Estimated by a model fitted to DFT

ML-estimated r2SCAN+rVV10 gives tetragonal Ba$_{2}$Nb$_{5}$O$_{9}$(001)/tetragonal SrHBr(001) (remark: this method failed a lab check: work of separation) a work of separation per unit area of 0.59 J/m².
ML-estimated r2SCAN+rVV10 gives cubic AlAs(100)/tetragonal AlInAs$_{2}$(001) [zincblende (100)] a work of separation per unit area of 1.56 J/m².
ML-estimated r2SCAN+rVV10 predicts that hexagonal Sc$_{5}$Si$_{3}$(0001)/cubic YP(100) has a work of separation per unit area of 1.5 J/m².
ML-estimated r2SCAN+rVV10 gives cubic HfMo$_{2}$(111)/cubic InSb(100) (remark: this method failed a lab check: work of separation) a work of separation per unit area of 3.15 J/m².
ML-estimated r2SCAN+rVV10 predicts that the β-gallia-type Al$_{2}$O$_{3}$(100)–Hf(0001) interface (remark: this method failed a lab check: a work of adhesion's change between two substrates) has an interface separation energy of 1.31 J/m².
ML-estimated r2SCAN+rVV10 predicts that cubic Li(100)/cubic ScAl$_{3}$(110) has a work of separation per unit area of 1.67 J/m².
ML-estimated r2SCAN+rVV10 predicts that Fm-3m Pd(100) on P4/mmm TaRu(101) has a work of separation per unit area of 4.94 J/m².
ML-estimated r2SCAN+rVV10 gives hexagonal GaN(10-10)/rhombohedral LaAlO$_{3}$(0001) a work of separation per unit area of 1.7 J/m².
ML-estimated r2SCAN+rVV10 predicts that hexagonal Mg(10-11)/cubic ZnAl$_{2}$O$_{4}$(110) (remark: this method failed a lab check: work of separation) has a work of separation per unit area of 1.57 J/m².
ML-estimated r2SCAN+rVV10 gives cubic Si(111)/monoclinic Zn$_{2}$V$_{2}$O$_{7}$(110) a work of separation per unit area of 1.97 J/m².
ML-estimated r2SCAN+rVV10 predicts that hexagonal BaAg$_{5}$(10-10)/tetragonal MgF$_{2}$(110) (remark: this method failed a lab check: work of separation) has a work of separation per unit area of 0.61 J/m².
ML-estimated r2SCAN+rVV10 predicts that orthorhombic Zr$_{3}$AlN(010)/cubic Au(110) has a work of separation per unit area of 4.1 J/m².
ML-estimated r2SCAN+rVV10 predicts that tetragonal Zr$_{9}$S$_{2}$(001)/cubic TiRe(100) has a work of separation per unit area of 5.78 J/m².
ML-estimated r2SCAN+rVV10 gives Fm-3m Pb(100) on R-3m BaNiF6(10-10) (remark: this method failed a lab check: work of separation) a work of separation per unit area of 1.52 J/m².
ML-estimated r2SCAN+rVV10 predicts that cubic KF(100)/cubic BaS(100) has a work of separation per unit area of 0.37 J/m².
ML-estimated r2SCAN+rVV10 predicts that orthorhombic TiSi(210)/tetragonal K$_{2}$UO$_{4}$(001) (remark: this method failed a lab check: work of separation) has a work of separation per unit area of 0.8 J/m².
ML-estimated r2SCAN+rVV10 gives cubic Nb$_{3}$Pt(110)/trigonal Ti$_{2}$O(0001) a work of separation per unit area of 4.98 J/m².
ML-estimated r2SCAN+rVV10 predicts that orthorhombic Fe$_{3}$Al$_{2}$Si$_{4}$(021)/tetragonal MgF$_{2}$(101) (remark: this method failed a lab check: work of separation) has a work of separation per unit area of 0.63 J/m².
ML-estimated r2SCAN+rVV10 predicts that orthorhombic NiSb$_{2}$(010)/cubic ScB$_{12}$(110) has a work of separation per unit area of 2.11 J/m².
ML-estimated r2SCAN+rVV10 gives Ca(111) on MgGa2O4(001) (spinel structure) (remark: this method failed a lab check: a work of adhesion's change between two substrates) an interface separation energy of 1.48 J/m².
ML-estimated r2SCAN+rVV10 predicts that cubic CoSi$_{2}$(110)/cubic ZrCoBi(110) (remark: this method failed a lab check: work of separation) has a work of separation per unit area of 2.73 J/m².
ML-estimated r2SCAN+rVV10 gives Pmmn TaNi3(001) on C2/m TaSb2(001) a work of separation per unit area of 4.11 J/m².
ML-estimated r2SCAN+rVV10 predicts that hexagonal NiSb(10-11)/tetragonal BaSrTi$_{2}$O$_{6}$(110) [perovskite (100)] (remark: this method failed a lab check: work of separation) has a work of separation per unit area of 1.54 J/m².
ML-estimated r2SCAN+rVV10 gives rhombohedral Al$_{2}$O$_{3}$(0001)/cubic Li$_{2}$S(110) a work of separation per unit area of 1.79 J/m².